Estimated by a model fitted to DFT

GaP (110) covered by YGe (010) by estimated r2SCAN+rVV10 (remark: this method failed a lab check: work of separation) -> interface separation energy 1.49 J m-2